| crystal | space group | case | functional | remark | result |
|---|---|---|---|---|---|
| Mg5TeSe4 | I4/mmm | Mg migration by the vacancy mechanism, charge: 2, path: the easiest | ML-HSE06 on a learned potential's paths | - | migration barrier 0.9 eV |
| Fe (110)–1L MoTe<sub>2</sub> interface | - | - | ML-r2SCAN+rVV10 with HSE06 band edges | this method failed a lab check | electron barrier 0.7 eV |
| Cr<sub>2</sub>Sc<sub>3</sub>Se<sub>6</sub>S<sub>9</sub> | #215 | - | ML-r2SCAN+rVV10 | - | predicted band gap 0.2 eV |
| PdSb<sub>2</sub> (110) (Pa-3) deposited on LaBr<sub>3</sub> (10-10) (P6<sub>3</sub>/m) | - | - | ML-r2SCAN+rVV10 with HSE06 band edges | this method failed a lab check | electron barrier 1.5 eV |
| amorphous Al0.7Ti0.3O1.2P0.3 on Ge | - | - | ML-r2SCAN with hybrid band edges | a learned potential made the glass; this method failed a lab check | electron barrier 1.9 eV |
| CrIn<sub>5</sub>O<sub>4</sub> | #164 | - | ML-r2SCAN meta-GGA | - | predicted band gap 0.0 eV |
| CaHfO3/Ba0.5Ca0.5GeO3 on KNbO3(001) | - | - | an ML model of a dielectric-dependent hybrid + SOC | this method failed a lab check | hole barrier from the first layer into the second -0.4 eV |
| ordered BeZnTe<sub>0.75</sub>Se<sub>0.75</sub>S<sub>0.5</sub> | #160 | - | ML-r2SCAN meta-GGA | - | mean lattice thermal conductivity with one isotope of each element at 300 K by the Boltzmann equation in r2SCAN 16 W/(m K) |
| Zr | P63/mmc | dilute Mg solute | ML-r2SCAN meta-GGA | - | heat of solution from its element 0.2 eV |
| Ge (100) covered by TiC | - | - | ML-r2SCAN with HSE06 band edges | this method failed a lab check | electron barrier 0.4 eV |
| Nb3VO8 | P4/mmm | (100) surface | ML-r2SCAN meta-GGA | - | surface energy 1.0 J/m² |
| LaGa0.75Sc0.25O3/SrSnO3 on LSAT(001) | - | - | an ML model of a dielectric-dependent hybrid + SOC | this method failed a lab check | hole barrier from the first layer into the second 0.7 eV |
| CrYSO<sub>6</sub> | #163 | Cr/S site exchange, charge: 0 | ML-r2SCAN+U | - | energy to exchange two nearby atoms 1.8 eV |
| diamond (100) covered by Zr<sub>2</sub>Si | - | - | ML-r2SCAN with HSE06 band edges | this method failed a lab check | electron barrier 4.0 eV |
| TaO<sub>2</sub> (110) (P4<sub>2</sub>/mnm) with a Bi<sub>2</sub>MoO<sub>6</sub> (100) (Pca2<sub>1</sub>) overlayer | - | - | ML-r2SCAN+rVV10 | this method failed a lab check | work of separation 1.9 J/m² |
| Zr<sub>0.86</sub>La<sub>0.14</sub>O<sub>1.93</sub> glass | - | - | ML-r2SCAN meta-GGA | a learned potential made the glass | static dielectric constant 24 |
| P63mc GaN(11-20) on Cmcm ZrSi2(021), fit 4 | - | - | ML-r2SCAN+rVV10 | this method failed a lab check | work of separation 2.0 J/m² |
| Mg8CuAg2 | Pmn21 | - | ML-r2SCAN meta-GGA | - | predicted band gap 0.0 eV |
| amorphous Mg58Hf38La4 oxide | - | - | ML-r2SCAN meta-GGA | a learned potential made the glass | static dielectric constant 15 |
| YIn | Fm-3m | (100) surface | ML-r2SCAN meta-GGA | - | work function 3.6 eV |
| CoBe<sub>3</sub>Se<sub>4</sub> | #121 | - | ML-r2SCAN meta-GGA | - | mean linear thermal expansion at 300 K 7 ppm/K |
| KRb8Na3In4Cl24 | P3m1 | - | ML-HSE06 hybrid DFT | - | predicted band gap 4.4 eV |
| Fe<sub>4</sub>C | #64 | - | ML-DFT (PBEsol) | - | bulk modulus 216 GPa |
| glassy Ta<sub>0.59</sub>Nb<sub>0.35</sub>Ni<sub>0.06</sub> | - | - | ML-r2SCAN meta-GGA | a learned potential made the glass | formation energy 0.1 eV/atom |
| amorphous SiO2/HfO2 with an oxide layer of 75% Gd and 25% Mo | - | - | ML-r2SCAN meta-GGA | a learned potential made the glass; this method failed a lab check; the HfO2 is largely crystalline | threshold shift -0.34 V |
| CsMgPd | Pnma | - | ML-r2SCAN meta-GGA | - | bulk modulus 18 GPa |
| CuInGe5O2N7 | P1 | - | ML-r2SCAN meta-GGA | - | bulk modulus 139 GPa |
| ordered AcCeZn<sub>0.75</sub>Cd<sub>0.25</sub>N<sub>3</sub> | #1 | - | ML-r2SCAN meta-GGA | - | mean electron effective mass 16 electron masses |
| AlN | #216 | substitutional S on the N site (S<sub>N</sub>) | ML-HSE06 hybrid DFT | further charges may be stable | transition level above valence band (+1/0) 4.5 eV |
| junction between Ga<sub>0.3125</sub>Al<sub>0.6875</sub>N and Al<sub>0.875</sub>In<sub>0.125</sub>N on GaN(0001) | - | - | ML-HSE06 + SOC | this method failed a lab check | electron barrier from the first layer into the second -0.2 eV |
| W<sub>2</sub>PrTlO<sub>8</sub> | #126 | temperature: 300 K | ML-r2SCAN meta-GGA | - | isotopically pure lattice thermal conductivity 1.3 W/(m K) |
| La<sub>2</sub>LiFrO<sub>4</sub> | #63 | - | ML-r2SCAN meta-GGA | - | mean lattice thermal conductivity with one isotope of each element at 300 K by the Boltzmann equation in r2SCAN 2.5 W/(m K) |